Estimates, from a fitted model

Columns: ML-estimated band-gap energy [eV]; ML-estimated Young's modulus E [GPa]; ML-estimated static dielectric constant; ML-estimated average volume per atom [Å³]
Ba₂Sr₂B₄O₁₀, 5.4, 69, 9, 14.08
Sr₃Se₂.₈₈S₀.₁₂ClO₈, 4.5, 63, 9, 16.54
K₃SmP₀.₃As₁.₇S₈, 2.3, 25, 10, 27.5
Nb4Ag2S11, 1.1, 59, 23, 19.41
Fe₂Si₀.₉₉Ge₀.₀₁O₄ (#62), 3.4, 130, 9, 10.94
Cs₂Te₂Br₃I₃, 1.6, 16, 10, 41.7
RbSnP3, 1.5, 42, 12, 27.6
BaIn₂SnS₆, 2.1, 51, 16, 24.9